## NaMg2O3 [P-3m1], (0001) surface
ML-RPBE results
E_ad of C using RPBE: 3.44 eV

## Sc5Bi4 [I4/m], (001) surface
ML-BEEF-vdW, on RPBE's structures results
ΔE_CH3* (BEEF-vdW): 0.57 eV

## monoclinic Ca2In3Si2 (calcium indium silicide) [C2/m], (100) face
ML-r2SCAN meta-GGA results
adsorption energy E_ads of H at the r2SCAN level: -0.16 eV

## NdZn4Pd [F-43m], (111) surface
ML-r2SCAN meta-GGA results
r²SCAN adsorption energy of H2O: -0.71 eV

## rhombohedral Zr2Cr3Re intermetallic [R-3m], (0001) face
ML-r2SCAN meta-GGA results
r²SCAN adsorption energy of NH3: -1.32 eV

## tetragonal Tc3Be2 intermetallic [P4/mmm], (001) face
ML-RPBE results
E_ad of O using RPBE: -1.09 eV

## Be2Mn3Sc [P-3m1], (01-11) surface
an ML model of the study of adsorption in HSE06+D4 (starting from r2SCAN's structures) results
fluorine adsorption energy E_ads at the HSE06-D4 level: -2.52 eV

## Pd7SbP2 [I4/mmm], (114) surface
an ML model of the study of adsorption in HSE06 (starting from r2SCAN's structures) results
energy of fluorine adsorption with the Heyd–Scuseria–Ernzerhof (HSE06) functional: -0.11 eV

## tetragonal RuPd2Zn9 intermetallic [I4/mmm], (107) face
an ML model of the study of adsorption in HSE06+D4 (starting from r2SCAN's structures) results
hydrogen adsorption energy E_ads at the HSE06-D4 level: -0.58 eV

## cubic B22 C4 Ca1 Mg1(110) [Fm-3m]
ML-RPBE results
E_ad of C using RPBE: 1.95 eV

## hexagonal Ta4InN3 (tantalum indium nitride) [P6_3/mmc], (10-13) face
an ML model of the study of adsorption in HSE06 (starting from r2SCAN's structures) results
energy of hydrogen adsorption with the Heyd–Scuseria–Ernzerhof (HSE06) functional: -0.99 eV

## orthorhombic Zr2BeSi (zirconium beryllium silicide) [Amm2], (010) face
ML-RPBE results
E_ad of H using RPBE: -0.76 eV

## tetragonal ThTc2Si2 (thorium technetium silicide) [I4/mmm], (118) face
an ML model of the study of adsorption in HSE06 (starting from r2SCAN's structures) results
ΔE_ads(OH) at the HSE06 level: -1.57 eV

## cubic B1 C3 Hf4(211) [Pm-3m]
ML-BEEF-vdW, on RPBE's structures results
energy of adsorption E_ad of hydrogen at the BEEF-vdW level: -0.96 eV

## MnCoSi2 [P21], (100) surface
ML-BEEF-vdW, on RPBE's structures results
energy of adsorption E_ad of hydrogen at the BEEF-vdW level: -0.10 eV

## tetragonal CrTaSe (chromium tantalum selenide) [P4/nmm], (001) face
ML-RPBE results
E_ad of H using RPBE: 0.58 eV